Estimates, from a fitted model

# ML-estimated ΔH_f [eV/atom]
OCl4O3 = -0.15
In2La7 = -0.35
Hf2Sn3 = -0.44
Tl2MnO4 = -1.35
Ba3Si2H6O10 = -2.41
Ni2Co4Na2S9 = -0.65
Sb3Pt = -0.41
Zn23Y6 [Fm-3m] = -0.39